A fitted model's guesses for known or invented materials

According to ML-DFT-HSE06, monoclinic Mg$_2$SnTa$_2$O$_8$ in C2/c has an estimated bandgap energy of 3.84 eV.
According to ML-DFT-HSE06, C28H34MgN6O10 in P-1 has an estimated bandgap energy of 3.75 eV.
According to ML-DFT-HSE06, monoclinic CuBiF in C2/m has an estimated bandgap energy of 0.00 eV.
According to ML-DFT-HSE06, monoclinic Ca$_3$MnFe$_2$O$_8$ in P2$_1$ has an estimated bandgap energy of 2.85 eV.